Estimates, from a fitted model

For each compound: ML-estimated Debye temperature [K]; ML-estimated ΔH_f [eV per atom]; ML-estimated point of fusion [K]; ML-estimated volume per atom [Å³]; ML-estimated bulk modulus B [GPa]
MoSiRe (P6̄2m) | 346, -0.35, 2291, 13.99, 270
Ba₃Ta₂NiSe₉ | 192, -1.42, 1472, 26.4, 45
RhBi₃ (Pnma) | 136, -0.16, 817, 26.4, 62
Gd₀.₉₈Pr₀.₀₂ | 178, -0.07, 1506, 33.3, 37
La₀.₂₅Ce₀.₇₅Se | 232, -2.13, 2330, 27.4, 71
NbAsRu | 361, -0.58, 1962, 15.50, 200
TmMn₄Al₈ | 491, -0.33, 1526, 15.23, 110
In₀.₉₅Sn₀.₀₅ | 124, -0.03, 404, 26.4, 41
Ce₂Re₃Ge₅ | 268, -0.50, 1789, 18.53, 140
Na₂ScAl | 287, -0.08, 832, 27.6, 26
HfCdNi2 (Fm-3m) | 288, -0.37, 1578, 15.08, 140
HfMo₂Pd₂C | 323, -0.41, 1883, 14.19, 230
W₃ZrO₉ | 432, -2.45, 1812, 12.04, 190
SmPTe | 260, -1.33, 1664, 25.1, 66
AlC₄BrO₁₀ | 320, -1.54, 713, 15.77, 24
CrGeSe₃ | 233, -0.54, 1134, 22.2, 41
ZnRh₆As₄ | 301, -0.52, 1502, 14.66, 180
CeCdSi₂ | 300, -0.52, 1472, 21.1, 80
ZrP₁.₄S₀.₆ | 460, -1.34, 1753, 17.35, 130
NdCo2SnP3 | 395, -0.78, 1512, 16.90, 110
NaTePd | 184, -0.63, 993, 23.4, 45
Sn0.8In0.2Te | 185, -0.31, 931, 31.6, 37
B₀.₉₈Al₀.₀₂N | 1496, -1.33, 1877, 7.43, 260
LuB2Os | 429, -0.68, 2507, 11.95, 240
TeCoRh | 250, -0.22, 1264, 16.29, 110
Ta0.97AlSb0.03O4 (C2/m) | 553, -3.23, 1987, 11.74, 190
KP₅ | 232, -0.26, 662, 24.9, 15
SrCo₂Sn₉ | 227, -0.23, 854, 23.6, 66
Y₀.₆Er₀.₄Fe₂ | 320, -0.13, 1501, 16.42, 100
Rh₃P₈ | 529, -0.59, 1665, 15.65, 170
Mn₁.₆₂Si₁.₃₈Tl | 273, -0.04, 1081, 17.19, 65
InB₂W₅ | 363, -0.11, 2360, 13.56, 280